# Values estimated by a neural network

When LaNiGa in P-62m is calculated with ML-r²SCAN, the modulus of elasticity in shear is 27.9 GPa.